Estimated by a model fitted to DFT

P-4m2 CdZnTe2(100) [zincblende (110)] on Fm-3m RbCl(100) | ML-estimated r2SCAN+rVV10 | work of interfacial separation 0.2 J/m²
rutile-type RuO2(100) grown on monoclinic Pb2O3(100) | ML-estimated r2SCAN+rVV10 (remark: this method failed a lab check: work of separation) | work of interfacial separation 1.1 J/m²
orthorhombic Pt2Ge3(100) grown on A15 W(111) | ML-estimated r2SCAN+rVV10 | work of interfacial separation 4.95 J/m²
P42/nmc ZrO2(100) on I41/a CaZnF4(001) | ML-estimated r2SCAN+rVV10 | work of interfacial separation 1.25 J/m²
hexagonal LaCu2(0001) grown on trigonal CaMg2As2(0001) | ML-estimated r2SCAN+rVV10 (remark: this method failed a lab check: work of separation) | work of interfacial separation 1.65 J/m²
hexagonal Ru(0001) grown on orthorhombic perovskite GdGaO3(110) | ML-estimated r2SCAN+rVV10 (remark: this method failed a lab check: work of separation) | work of interfacial separation 1.74 J/m²
monoclinic Ba2TiO4(001) grown on hexagonal PbI2(0001) [4H polytype] | ML-estimated r2SCAN+rVV10 | work of interfacial separation 0.34 J/m²
cubic Ca(111) grown on orthorhombic Zr3AlN(021) | ML-estimated r2SCAN+rVV10 | work of interfacial separation 2 J/m²
tetragonal Pd4S(100) grown on cubic ScPt(110) | ML-estimated r2SCAN+rVV10 | work of interfacial separation 3.47 J/m²
orthorhombic Mo2C(101) grown on cubic Ir(110) | ML-estimated r2SCAN+rVV10 | work of interfacial separation 4.9 J/m²
L12 TmIn3(111) grown on β-DyH2(111) | ML-estimated r2SCAN+rVV10 | work of interfacial separation 1.6 J/m²
413 MAX phase AlTi4N3(0001) grown on cubic LuRh2(111) | ML-estimated r2SCAN+rVV10 | work of interfacial separation 5.51 J/m²
rhombohedral Zr3O(10-11) grown on orthorhombic SnS(100) | ML-estimated r2SCAN+rVV10 (remark: this method failed a lab check: work of separation) | work of interfacial separation 2.1 J/m²
hexagonal WC(10-10) grown on Cu3Au-type HfIr3(111) | ML-estimated r2SCAN+rVV10 | work of interfacial separation 5.08 J/m²
cubic TbHg(111) grown on half-Heusler YPtSb(110) | ML-estimated r2SCAN+rVV10 (remark: this method failed a lab check: work of separation) | work of interfacial separation 2.09 J/m²
CuAu-type NbIr(101) grown on tetragonal Fe2B(101) | ML-estimated r2SCAN+rVV10 | work of interfacial separation 4.73 J/m²